Surrogate-model predictions

orthorhombic SrZnO2(001)/trigonal GeO2(10-10) | ML-predicted r2SCAN+rVV10 | interface separation energy: 2.73 J/m²
fcc Rh(100)/cubic CuI(110) | ML-predicted r2SCAN+rVV10 (remark: this method failed a lab check: work of separation) | interface separation energy: 1.79 J/m²
hexagonal Pt2Si3(0001)/orthorhombic Ti9Se2(100) | ML-predicted r2SCAN+rVV10 | interface separation energy: 3.81 J/m²
orthorhombic Zr3AlN(001)/monoclinic Ti8Se3(20-1) | ML-predicted r2SCAN+rVV10 | interface separation energy: 3.51 J/m²